Task: estimate the ML-DFT-r2SCAN result for In on O-terminated diamond(110).
Answer: interfacial energy γ 0.66 J/m2

Q: What does ML-DFT-r2SCAN give for a neutral missing arsenic atom (v_As) in As₅Cr₃Sr₂ [#166] (As-rich)?
A: The formation enthalpy is 1.66 eV.

Task: estimate the ML-r2SCAN+U and HSE06 result for CaGeO₄Zn [#156].
Answer: ion-clamped dielectric constant 3.02

Task: estimate the ML-r2SCAN+rVV10 result for Cl₂Ge₁₀H₆ [#62].
Answer: CBM effective mass 0.37 m_0

Q: What does ML-r2SCAN+rVV10 with HSE06 band edges give for I4/mcm TlSe(110) on R-3m BaGeF6(01-12)?
A: The VBO (TlSe − BaGeF₆) is 6.00 eV.

Task: estimate the ML-DFT-r2SCAN result for AuGa₂ in contact with SiGe(001).
Answer: interfacial energy γ 0.75 J/m2

Task: estimate the ML-r2SCAN and r2SCAN+rVV10 result for diphosphorus pentoxide [#15].
Answer: ion-clamped dielectric constant 3.05

Task: estimate the ML-r2SCAN+rVV10 result for Ge₁₄NbTe₁₄ (100) [#2].
Answer: vacuum work function 4.44 eV

Q: What does ML-DFT-HSE06 give for Al₂CrO₁₀Sn₄Y [#107]?
A: The ion-clamped dielectric constant is 4.89.

Q: What does ML-r2SCAN+rVV10 give for Cmcm NiB(110) on Pm-3m FeCo(110) (remark: this method failed a lab check)?
A: The work of separation (WoS) is 3.93 J/m2.

Task: estimate the ML-r2SCAN+rVV10 result for Fd-3m ZnAl2O4(111) on Pnma K2SO4(100) (remark: this method failed a lab check).
Answer: work of separation (WoS) 1.77 J/m2

Q: What does ML-r2SCAN+rVV10 give for the (110) surface of RbAlTe2 [I4/mcm]?
A: The surface formation energy is 0.32 J/m2.

Task: estimate the ML-DFT-r2SCAN result for NiRh₂Sc₄Zn [#166].
Answer: E_form -0.72 eV per atom

Q: What does ML-r2SCAN+rVV10 give for the (11-20) surface of Ag7Bi8AuS16 [P3m1]?
A: The valence band maximum below the vacuum level is 5.01 eV.

Task: estimate the ML-r2SCAN with HSE06 band edges result for a missing tellurium atom (v_Te) in S₂ScTe₂Y [#1] (remark: further charges may be stable).
Answer: acceptor ionization energy (0/-1) 0.59 eV

Q: What does ML-DFT-HSE06 give for a boron atom occupying a silicon lattice site (B_Si) in Cu₃Li₇Na₄SiTe₉ [#20] (remark: further charges may be stable)?
A: The acceptor ionization energy (0/-1) is 0.35 eV.

Q: What does ML-DFT-r2SCAN give for K₄Ru(NO₂)₆·H₂O [#15]?
A: The E_form is -0.91 eV per atom.

Q: What does ML-r2SCAN+D3 give for amorphous Ge29Si5Se66 (remark: a learned potential made the glass)?
A: The energy of formation per atom is -0.20 eV per atom.

Q: What does ML-RPBE give for CuGaLaPdRh (112) [#129]?
A: The energy of hydrogen adsorption with the revised Perdew–Burke–Ernzerhof (RPBE) functional is -0.52 eV.

Task: estimate the ML-DFT-r2SCAN result for Ba₄GeN₄ (201) [#15].
Answer: valence band maximum below the vacuum level 1.72 eV

Q: What does ML-DFT-HSE06 give for the (11-26) surface of NH4(HF)3F [R3c] (from the bulk band edges)?
A: The valence band maximum below the vacuum level is 10.17 eV.

Q: What does ML-RPBE give for AlBe₄CuN₃ (01-12) [#156]?
A: The energy of oxygen adsorption with the revised Perdew–Burke–Ernzerhof (RPBE) functional is -1.65 eV.

Q: What does ML-r2SCAN+rVV10 give for the lanthanum(001)–YLF(101) interface (remark: this method failed a lab check)?
A: The interfacial cleavage energy is 0.70 J/m2.

Q: What does ML-DFT-r2SCAN give for amorphous Sr36Sb35La29 oxide (remark: a learned potential made the glass)?
A: The energy of formation per atom is -2.79 eV per atom.

Q: What does an ML model of a dielectric-dependent hybrid + SOC give for PbHf0.25Ti0.75O3/CaSnO3 on GdScO3(001) (remark: this method failed a lab check)?
A: The CBO (CaSnO₃ − PbHf₀.₂₅Ti₀.₇₅O₃) is 0.68 eV.

Task: estimate the ML-DFT-r2SCAN result for Mo₆Ni₇ (10-17) [#166].
Answer: r2SCAN Ead(NH₃) -1.22 eV

Q: What does ML-DFT-r2SCAN give for AlIr₂Sc [#38]?
A: The E_form is -0.95 eV per atom.

Task: estimate the ML-DFT-r2SCAN result for the Ag₃Sc/a-Al₂O₃ interface, with 2 O/nm² at the interface (remark: a learned potential made the glass).
Answer: unrelaxed work of adhesion 2.72 J/m2

Q: What does ML-DFT-r2SCAN give for non-crystalline YO₁.₁₄₇N₀.₂₃₅ (remark: a learned potential made the glass)?
A: The predicted bandgap energy with band tails included is 2.78 eV.

Task: estimate the ML model of a dielectric-dependent hybrid + SOC result for the β-Al₀.₂₅In₀.₂₅Ga₁.₅O₃/β-Ga₁.₂₅Al₀.₇₅O₃ interface on a (001) β-Al₀.₅Ga₁.₅O₃ substrate (remark: this method failed a lab check).
Answer: CBO (β-Al₀.₇₅Ga₁.₂₅O₃ − β-Al₀.₂₅In₀.₂₅Ga₁.₅O₃) 0.68 eV

Task: estimate the ML-r2SCAN+rVV10 result for Ca₂HgSe₃ (110) [#36].
Answer: valence band maximum below the vacuum level 5.77 eV

Task: estimate the ML-r2SCAN+rVV10 result for Hg₂Pd₆Te₇Ti [#216].
Answer: E_form -0.33 eV per atom